ML-r2SCAN meta-GGA gives DyZn13 [Fm-3c] a compression modulus of 95 GPa.
ML-r2SCAN meta-GGA predicts that K5Rb5Be2Cd3H20 [Pm] has a compression modulus of 17.1 GPa.